Machine-learning estimates, not calculations

According to surrogate r2SCAN+rVV10, a film of tetragonal Sn(110) on tetragonal Ba$_2$Nb$_5$O$_9$(001) has a work of separation (WoS) of 1.05 J/m².
At the surrogate r2SCAN+rVV10 level, a film of trigonal Ta$_2$C(0001) on rhombohedral RbLuSe$_2$(10$\bar{1}$4) (remark: this method failed a lab check: work of separation) shows a work of separation (WoS) of 1.15 J/m².
At the surrogate r2SCAN+rVV10 level, I4/mcm CuAl2(101) on Pm-3n V3Sb(100) shows a work of separation (WoS) of 3.66 J/m².
At the surrogate r2SCAN+rVV10 level, a film of fcc Pd(110) on α-CdP$_2$(100) (remark: this method failed a lab check: work of separation) shows a work of separation (WoS) of 2.61 J/m².
At the surrogate r2SCAN+rVV10 level, P6/mmm VB2(10-11) on R-3c Al2O3(0001) (remark: this method failed a lab check: work of separation) shows a work of separation (WoS) of 1.04 J/m².
According to surrogate r2SCAN+rVV10, the Mo$_2$N(001) (anti-anatase structure)/Nb(110) interface (remark: this method has passed no lab check, and failed one on pairs that react) has an interfacial cleavage energy of 4.13 J/m².
According to surrogate r2SCAN+rVV10, Cmcm YSi(010) on Pnnm OsP2(010) (remark: this method failed a lab check: work of separation) has a work of separation (WoS) of 2.16 J/m².
At the surrogate r2SCAN+rVV10 level, a film of rhombohedral RbDyO$_2$(0001) on chalcopyrite MgGeP$_2$(100) shows a work of separation (WoS) of 0.37 J/m².
At the surrogate r2SCAN+rVV10 level, a film of hexagonal Al$_5$C$_3$N(0001) on cubic MgAl$_2$O$_4$(111) shows a work of separation (WoS) of 2 J/m².
At the surrogate r2SCAN+rVV10 level, a film of tetragonal MoSi$_2$(001) on cubic AuZn(110) shows a work of separation (WoS) of 2.24 J/m².
At the surrogate r2SCAN+rVV10 level, a film of hexagonal Tm(10$\bar{1}$0) on monoclinic Pd$_5$B$_2$(201) shows a work of separation (WoS) of 3.81 J/m².
At the surrogate r2SCAN+rVV10 level, Fm-3m DyH2(111) on Pnma SnSe(100) (remark: this method failed a lab check: work of separation) shows a work of separation (WoS) of 0.81 J/m².
At the surrogate r2SCAN+rVV10 level, Fm-3m TaC(100) on Fm-3m RbBr(110) (remark: this method failed a lab check: work of separation) shows a work of separation (WoS) of 0.43 J/m².
At the surrogate r2SCAN+rVV10 level, the Sn-terminated Zr$_2$SnC(0001) (211 MAX structure)/Rh(111) interface (remark: this method has passed no lab check, and failed one on pairs that react) shows an interfacial cleavage energy of 3.77 J/m².
According to surrogate r2SCAN+rVV10, a film of fcc Al(100) on orthorhombic Ba$_3$P$_4$(100) (remark: this method failed a lab check: work of separation) has a work of separation (WoS) of 1.18 J/m².
According to surrogate r2SCAN+rVV10, a film of orthorhombic Zr$_2$Se(100) on orthorhombic YAlO$_3$(100) (remark: this method failed a lab check: work of separation) has a work of separation (WoS) of 1.29 J/m².
At the surrogate r2SCAN+rVV10 level, a film of trigonal Sc$_2$C(10$\bar{1}$0) on cubic NaCl(100) (remark: this method failed a lab check: work of separation) shows a work of separation (WoS) of 0.53 J/m².
According to surrogate r2SCAN+rVV10, a film of monoclinic MoO$_2$(10$\bar{1}$) on rhombohedral Sr$_2$NI(10$\bar{1}$4) (remark: this method failed a lab check: work of separation) has a work of separation (WoS) of 0.86 J/m².
According to surrogate r2SCAN+rVV10, P-3m1 Sc2C(10-10) on P4/mmm CoPt(100) has a work of separation (WoS) of 3.42 J/m².
At the surrogate r2SCAN+rVV10 level, P-3m1 La2O3(0001) on R-3m RbYS2(11-20) shows a work of separation (WoS) of 0.85 J/m².
According to surrogate r2SCAN+rVV10, a film of TiSi$_2$(021) (Cmcm) on cubic Cu$_3$VS$_4$(110) (remark: this method failed a lab check: work of separation) has a work of separation (WoS) of 1.24 J/m².
According to surrogate r2SCAN+rVV10, a film of A15 Nb$_3$Au(100) on rhombohedral RbSmO$_2$(10$\bar{1}$4) (remark: this method failed a lab check: work of separation) has a work of separation (WoS) of 1.62 J/m².
At the surrogate r2SCAN+rVV10 level, a film of cubic SrTl(100) on fcc Pd(100) shows a work of separation (WoS) of 3.28 J/m².
According to surrogate r2SCAN+rVV10, Fm-3m Co2MnSi(110) on P63/mcm Sc5Si3(10-10) has a work of separation (WoS) of 3.62 J/m².